ML estimates for real and hypothetical materials.

P-6m2 MoC(10-10) on Ima2 Ba2In2O5(100) by ML-r2SCAN+rVV10 (remark: this method failed a lab check) -> W$_{sep}$ 2.26 J/m2
monoclinic In$_{2}$MgAg$_{2}$S$_{5}$ (Cm, monoclinic), T = 300 K by ML-DFT-r2SCAN -> κ$_{L}$ (isotopically pure) 1.24 W/(m·K)
monoclinic TiSnBaO$_{5}$(13$\bar{3}$) slab (C2/c, monoclinic), from the bulk band edges by ML-DFT-r2SCAN -> ionization potential 6.71 eV
monoclinic ZnMn$_{3}$O$_{13}$P$_{3}$ (P2$_{1}$/m, monoclinic) by ML-DFT-HSE06 -> predicted band-gap energy 2.34 eV